A fitted model's guesses:

HfNi2Si2 (space group I4/mmm) | ML-r²SCAN | reflectivity for light of wavelength 650 nm 47 %
MgRuHSn (space group F-43m) | ML-r²SCAN | reflectivity for light of wavelength 650 nm 44 %
Nb₂Ta₂SrO₆ (space group No. 123) | ML-r²SCAN | reflectivity for light of wavelength 650 nm 39 %
Sn₂Au₄Hf₃ (space group No. 189) | ML-r²SCAN | reflectivity for light of wavelength 650 nm 50 %